formula; symmetry; method; remark; result
Hf3Pt3CuInSn2; No. 44; ML-r²SCAN; without LO-TO splitting; highest phonon wavenumber at q = 0 (without LO–TO splitting) 209 cm⁻¹
TlIn3O4; No. 97; ML-HSE06; -; predicted band gap 1.65 eV